ML-r2SCAN+rVV10 predicts that Tl2BaSiS4 in No. 121 has a predicted energy gap of 1.69 eV.
ML-r2SCANh gives Tb3CrSe6 in No. 58 (remark: 4f levels left out) a predicted energy gap of 0.91 eV.
ML-r²SCAN predicts that the (110) surface of WRh2Pt6 in P42/mnm has a surface formation energy of 2.05 J/m^2.
ML-r²SCAN predicts that a neutral N vacancy in LaCoHf2N4 in Cmcm (N-rich) has a ΔE_f of 2.47 eV.
ML-r²SCAN gives Fe3AgIr7Os3 in P63/mmc a K_0 of 292 GPa.
ML-r2SCAN+rVV10 with HSE06 band edges predicts that the Al(110) [Fm-3m]/Si2CN4(100) [Aea2] contact (remark: this method failed a lab check) has a Φ_Bn of 2.77 eV.
ML-r2SCAN and r2SCAN+rVV10 gives AgCrHfS4 in No. 3 a static k value of 18.6.
ML-r2SCAN+rVV10 predicts that monolayer ZrS3 supported on Pt(100) has a work of separation without relaxation of 2.35 J/m^2.
ML-r2SCAN+rVV10 predicts that Ti3Nb5Ag2S17(111) in No. 10 has a WF of 5.46 eV.
ML-r²SCAN predicts that the Br_O + O_Br antisite pair in Dy(SO3)Br in No. 62 (charge: 0) has an antisite pair formation energy (nearby sites) of 3.48 eV.
ML-r2SCAN+rVV10 predicts that Ge-P-Al-O glass (cation ratio Ge:P:Al = 74:14:12) (remark: a learned potential made the glass) has an energy of formation of -1.97 eV/atom.
ML-r2SCAN+rVV10 predicts that RaBiO2Br in Cmcm has a lattice contribution to the thermal conductivity at 300 K (directional average, single isotope per element, r2SCAN + BTE) of 3.14 W/m·K.